Machine-learning estimates, not calculations

formula & space group & case & theory & remark & result \\
\hline
cubic yttria & Ia-3 & interstitial vanadium atom paired with an interstitial Cu atom & ML-hybrid DFT (HSE06) & - & E_bind (energy cost of separating the pair) for Cu_i^1+ + vanadium_i^0 -> (Cu_i–vanadium_i)^1+ 0.45 eV \\
bixbyite indium(III) oxide & - & interstitial W (W_i) diffusion, q=+1 & ML-hybrid DFT (HSE06) & - & migration barrier 1.52 eV \\
beta-gallium(III) oxide & C2/m & interstitial Ni atom paired with Sr on the Ga site & ML-predicted hybrid DFT (HSE06) & - & E_bind (energy cost of separating the pair) for Sr_Ga^1- + Ni_i^2+ -> (Sr_Ga–Ni_i)^1+ 1.08 eV \\
2H-tungsten disulphide & - & Ti on the W site paired with N on the S site & ML-estimated hybrid DFT (HSE06) & - & E_bind (energy cost of separating the pair) for N_S^0 + Ti_W^1- -> (N_S–Ti_W)^1- 0.36 eV \\
ordered Hf0.5Zr0.5O2 & Pc & La on the Zr site paired with Ga on the Hf site, ordered alloy structure & surrogate hybrid DFT (HSE06) & shallow levels aren't counted & (0/1+) level relative to the valence band maximum 0.65 eV \\
alpha-germanium & - & substitutional Zn paired with substitutional S & ML-estimated hybrid DFT (HSE06) & - & E_bind (energy cost of separating the pair) for neutral pair from neutral constituents 2.47 eV \\
wurtzite gallium(III) nitride & - & interstitial Cl atom paired with Y on the Ga site & estimated hybrid DFT (HSE06) & shallow levels aren't counted & (0/1+) level relative to the valence band maximum 2.3 eV \\
zinc-blende indium(III) phosphide & - & interstitial K (K_i) diffusion, q=+1 & estimated hybrid DFT (HSE06) & - & migration barrier 1.17 eV \\
anatase (titania) & - & interstitial Cl atom paired with F on the O site & estimated hybrid DFT (HSE06) & shallow levels aren't counted & (0/1+) level relative to the valence band maximum 3.08 eV \\
monoclinic zirconium dioxide & - & Si on the Zr site paired with Be on the Zr site & ML-hybrid DFT (HSE06) & shallow levels aren't counted & (1+/2+) level relative to the valence band maximum 0.48 eV \\
zinc-blende ZnSe & F-43m & Sr on the Zn site paired with C on the Se site & ML-estimated hybrid DFT (HSE06) & - & E_bind (energy cost of separating the pair) for neutral pair from neutral constituents 0.68 eV \\
w-aluminum nitride & - & Li on the Al site paired with In on the Al site & ML-hybrid DFT (HSE06) & shallow levels aren't counted & (0/1+) level relative to the valence band maximum 0.45 eV \\
corundum aluminum oxide & - & interstitial N (N_i) diffusion, q=-1 & ML-DFT (r2SCAN) & - & migration barrier 1.81 eV \\
Si & Fd-3m & Mn migration by the interstitial mechanism, diamond-cubic, charge +2 & estimated DFT (r2SCAN) & - & migration barrier 0.84 eV \\
IGZO (InGaZnO4) & P2/m & Y on the Ga site paired with Be on the In site, ordered alloy structure & surrogate hybrid DFT (HSE06) & shallow levels aren't counted & (1-/0) level relative to the valence band maximum 0.93 eV \\
wurtzite ZnO & P63mc & As on O's site next to Re on Zn's site & ML-hybrid DFT (HSE06) & - & E_bind (energy cost of separating the pair) for E_F at midgap 1.93 eV \\
zinc-blende ZnTe & - & diffusion of Zn-site Fe via Zn vacancies, q=0 & surrogate DFT (r2SCAN) & - & migration barrier 1.4 eV \\
C & Fd-3m & Sn on C's site next to interstitial Cl & estimated hybrid DFT (HSE06) & shallow levels aren't counted & (0/1+) level relative to the valence band maximum 2.88 eV \\
monoclinic hafnia & P2_1/c & Nb on the Hf site paired with Li on the Hf site & ML-hybrid DFT (HSE06) & shallow levels aren't counted & (2-/0) level relative to the valence band maximum 1.48 eV \\
zinc-blende gallium(III) phosphide & - & Ta on the Ga site paired with Be on the Ga site & ML-estimated hybrid DFT (HSE06) & - & E_bind (energy cost of separating the pair) for Be_Ga^1- + Ta_Ga^1+ -> (Be_Ga–Ta_Ga)^0 0.41 eV \\
c-boron nitride & - & Zr on the B site paired with Cl on the N site & ML-predicted hybrid DFT (HSE06) & shallow levels aren't counted & (2+/3+) level relative to the valence band maximum 2.65 eV \\
zinc-blende GaAs & F-43m & Sn on Ga's site next to interstitial F & estimated hybrid DFT (HSE06) & - & E_bind (energy cost of separating the pair) for E_F at midgap 0.4 eV \\
GaSb & F-43m & B migration by the interstitial mechanism, zinc-blende, charge +3 & ML-estimated DFT (r2SCAN) & - & migration barrier 0.68 eV \\
4H-silicon carbide & - & Ru on the Si site paired with Cl on the Si site & surrogate hybrid DFT (HSE06) & - & E_bind (energy cost of separating the pair) for Cl_Si^0 + Ru_Si^0 -> (Cl_Si–Ru_Si)^0 1.15 eV \\
quartz-type germania & - & interstitial H atom paired with Li on the Ge site & surrogate hybrid DFT (HSE06) & - & E_bind (energy cost of separating the pair) for E_F at midgap 2.62 eV \\
rhombohedral LaAlO3 & R-3c & Ag on Al's site next to Si on Al's site & surrogate hybrid DFT (HSE06) & shallow levels aren't counted & (1+/2+) level's depth below the conduction band minimum 5.11 eV \\
ordered zinc-blende Si0.5Ge0.5 & - & interstitial Al (Al_i) diffusion, q=-1 & estimated DFT (r2SCAN) & - & migration barrier 1.12 eV \\
TiSi2 & Fddd & N migration by the vacancy mechanism, C54, on Ti's site, paired with a vacancy of Ti & ML-predicted DFT (r2SCAN) & - & migration barrier 3.86 eV \\
α-quartz silicon dioxide & P3_221 & Hf on the Si site paired with B on the Si site & ML-predicted hybrid DFT (HSE06) & - & E_bind (energy cost of separating the pair) for neutral pair from neutral constituents 0.52 eV \\
alpha-calcium fluoride & - & Zn on the Ca site paired with Ga on the F site & estimated hybrid DFT (HSE06) & - & E_bind (energy cost of separating the pair) for Ga_F^1- + Zn_Ca^2- -> (Ga_F–Zn_Ca)^3- 0.42 eV \\
hexagonal lanthana & P-3m1 & Y on the La site paired with Ba on the La site & surrogate hybrid DFT (HSE06) & shallow levels aren't counted & (1-/0) level relative to the valence band maximum 0.74 eV \\
rock-salt magnesia & - & Mg monovacancy paired with As on the Mg site & ML-hybrid DFT (HSE06) & shallow levels aren't counted & (1-/0) level's depth below the conduction band minimum 3.24 eV \\